Approximate values: calculated results with some random noise added.

For Si on Hf's site next to Si on Hf's site in monoclinic HfO2 (P21/c), the metastable (-/2-) defect level above the top of the valence band at the approximate r2SCAN level of theory is 3.9 eV.
With the approximate r²SCAN (VASP, relaxed, spin orbit: False) functional, the bulk-to-site segregation energy for indium replacing silicon at site 1 (surrounded by 2 Ge and 2 Si) in atomic layer 2 of sample 3 of an amorphous Ni0.50(Si,Ge)0.50 contact on Si0.5Ge0.5 works out to about -0.5 eV.
The conduction band offset (BaMoO4 relative to LuTaO4) for tetragonal BaMoO4(101) on a monoclinic LuTaO4(010) substrate, according to approximate r²SCAN+rVV10 with HSE06 band edges, is about -0.55 eV.
Within the approximate PBE0 approximation, the (0/-) defect level above the top of the valence band for Hf on Si's site next to interstitial F in α-quartz SiO2 (P3221) (remark: the host may rearrange around Hf_Si–F_i(0); Hf_Si–F_i can rearrange into a lower defect) takes the value 2.08 eV.
Density functional theory with approximate HSE06 puts the complex binding energy (Al(B)^- + Al(B)^0 ⇌ (Al(B)-Al(B))^-, positive = bound) for a complex of boron-site aluminum and boron-site aluminum in h-BN (P6_3/mmc) (remark: Al_B–Al_B(-1) has rearranged away from the named sites) at 1.52 eV.
Question: For a complex of an oxygen vacancy and zinc-site gallium in wurtzite ZnO (P6_3mc), what is the complex binding energy (Fermi energy at the conduction band edge, positive = bound) in approximate HSE06? Answer: about -0.68 eV.
Our approximate r²SCAN+rVV10 with HSE06 band edges estimate of the valence band offset (GeH relative to WSe2) for WSe2/GeH bilayer (remark: this method failed a lab check: barrier for holes) is about -0.1 eV.
The complex binding energy (neutral defects, positive = bound) obtained with approximate HSE06 for a complex of substitutional tin and substitutional aluminum in C (Fd-3m) is about 0.64 eV.
For a Si/SiGe (Ge fraction 0.53125) heterostructure on a (001) Si0.90625Ge0.09375 substrate, the approximate HSE06 + spin-orbit coupling valence band offset (Si relative to Si0.46875Ge0.53125) is -0.50 eV.
Here the work per unit area to rigidly separate the interface for monolayer SnS2 on a Ti3C2Cl2 electrode is given by approximate r²SCAN+rVV10 as 0.27 J m⁻².
The approximate r2SCAN value of the complex binding energy (Ga(Si)^- + S(C)^+ ⇌ (Ga(Si)-S(C))^0, positive = bound) for a complex of carbon-site sulfur and silicon-site gallium in 4H-SiC (P6_3mc) is about 0.38 eV.
Within the approximate r2SCAN approximation, the interface segregation energy E_seg with respect to bulk Si for the Cl interstitial at the interface between Ge and the Si(111) substrate (sheet concentration of 1.95×10¹⁴ atoms/cm²) (remark: another sort of site lies lower) takes the value about -0.23 eV.
In approximate r2SCAN, the dopant–vacancy binding energy (positive for a bound pair) associated with Zn migration by the vacancy mechanism in Ag (Fm-3m, fcc, on Ag's site, paired with a vacancy of Ag) is 0.02 eV.
Turning to C(i) migration in HfO2 (Pca2_1, polar orthorhombic, charge state -2), the approximate r2SCAN (0 1 0) in-plane migration barrier (upper bound) amounts to 1.58 eV.
Checked the approximate HSE06 migration barrier in the (0 0 1) plane for Ni(i) migration in SiC (P6_3mc, 4H, charge state 0) and got 1.36 eV.
